Estimates, from a fitted model

For each compound: ML-estimated Debye temperature [K]; ML-estimated thermal conductivity [W m⁻¹ K⁻¹]; ML-estimated average atomic volume [Å³]; ML-estimated melting temperature T_m [K]; ML-estimated formation enthalpy [eV/atom]
Fe₁.₂₇₄Co₀.₀₂₆Al₀.₅Ga₀.₂: 430 12 12.5 1422 -0.22
DyNi2Sn: 290 12 16.9 1578 -0.58
Mn₂.₇₆Fe₀.₂₁AgAu₀.₀₃: 320 13 15.3 1320 0.04
P₂Te₃: 180 1.6 27 642 0.04
MgZrFeTe₃: 210 1.2 25 1347 -0.78
Sr₃(CdSb₂)₂ [C2/m]: 200 1.0 32 1268 -0.78
FeRh₂S₄ [Fd3̄m]: 330 4.8 17.2 1497 -0.52
Ir₀.₅₅₁Pd₀.₀₂₉Rh₀.₃₆Se₂: 230 3.2 19.0 1393 -0.43
CrCo3: 560 33 10.9 1611 0.04
Y₃Sn₁₃Co₄: 280 13 21 1112 -0.38
MoRhO: 410 10 12.1 1655 -0.94
Cr₃Te₃.₉Se₀.₁ [C2/m]: 210 1.8 24 1222 -0.39
HfRu₂: 310 11 16.0 2343 -0.40
Fe₀.₈₆₈Ge₀.₀₂Si₁.₉₈: 720 11 12.5 1562 -0.32
HfZr₂C₃: 640 31 13.0 3677 -1.09
Ir0.67N1.5S0.5: 380 26 12.1 1218 0.21